Compound, Method, Remark, Effective work function (EWF) [eV]
a-SiO2 covered by Ni3In, ML-r²SCAN, a learned potential made the glass; this method failed a lab check, 4.18